MnFe₃F₁₀ in P2/c, #13
functional: ML-HSE06
predicted bandgap energy: 1.4 eV